Sn2K2Se3 (#199) by ML-r2SCAN+rVV10 -> A^U 0.50
Ti2GeO6 (#9) by ML-r2SCAN+U+rVV10 -> A^U 1.28
WBa3O6 (#148) by ML-r2SCAN meta-GGA -> A^U 1.24
Mg3Zn4AuSr2 (#38) by ML-r2SCAN meta-GGA -> A^U 1.06
CaMg2(AsO4)2 (P-1) by ML-r2SCAN meta-GGA -> A^U 0.83
NNb14Mo (#156) by ML-r2SCAN meta-GGA -> A^U 1.29
Ta6InSi (Pm-3) by ML-r2SCAN meta-GGA -> A^U 1.00
FeCoO9Sb2 (#130) by ML-r2SCAN+U -> A^U 1.39
CuMn2ZrHf2O9 (#11) by ML-r2SCAN+rVV10 -> A^U 0.86
Nb4Al21Si7RhW14 (P4/mmm) by ML-r2SCAN meta-GGA -> A^U 0.41
PbBiO2Br (P212121) by ML-r2SCAN meta-GGA -> A^U 0.96
CaAuAg6 (#187) by ML-r2SCAN meta-GGA -> A^U 0.245
PdMg10Ca21 (#2) by ML-r2SCAN meta-GGA -> A^U 1.25
Al5Y3 (#72) by ML-r2SCAN meta-GGA -> A^U 0.57
RbKS3 (#12) by ML-r2SCAN+rVV10 -> A^U 0.91
PtAuGe2 (P-3m1) by ML-r2SCAN meta-GGA -> A^U 2.59
CoLiKO3 (#63) by ML-r2SCAN+U -> A^U 3.5
Pd3Cu (#139) by ML-r2SCAN meta-GGA -> A^U 1.68
Ir3Ga6V8AlLa3 (#42) by ML-r2SCAN meta-GGA -> A^U 0.230
CoPS4 (#2) by ML-r2SCAN+rVV10 -> A^U 8.9
C6H15ClB2S (#2) by ML-r2SCAN+rVV10 -> A^U 1.84
In6Sr (#125) by ML-r2SCAN meta-GGA -> A^U 0.57
Ta3Co2Sb2 (I4/mmm) by ML-r2SCAN+rVV10 -> A^U 4.9
Al4Pd5Y2 (#12) by ML-r2SCAN meta-GGA -> A^U 0.53
TcV4N2As (#187) by ML-r2SCAN meta-GGA -> A^U 0.234
Al7Fe6Si2B2Os (P-62m) by ML-r2SCAN meta-GGA -> A^U 0.074
Al8Li63N8 (#156) by ML-r2SCAN meta-GGA -> A^U 1.10
RhPd3Ag6Ni6O14 (#81) by ML-r2SCAN meta-GGA -> A^U 2.30
In8RhCe2 (#123) by ML-r2SCAN meta-GGA -> A^U 0.044
Ca5TeSe2O2 (#11) by ML-r2SCAN+rVV10 -> A^U 0.57
Cs8AsPSe (#159) by ML-r2SCAN+rVV10 -> A^U 0.83
NiMgLaH4 (#198) by ML-r2SCAN meta-GGA -> A^U 0.068